A fitted model's guesses for known or invented materials:

When C16H14O2S (space group P-1) is calculated with ML-HSE, the estimated electronic band gap Eg with SOC included is 3.55 eV. When C3H9Al3BrO14P3 (space group Cc) is calculated with ML-r2SCAN+rVV10, the hole effective mass along the c axis is 9.3 mₑ. When SrMgSbF (space group P4/nmm) is calculated with ML-r2SCAN+rVV10, the band gap pressure coefficient is -7 meV/GPa. When BaPd2S3 (space group P41212) is calculated with ML-r2SCAN+rVV10, the energy of the next conduction band above the lowest one is 0.03 eV.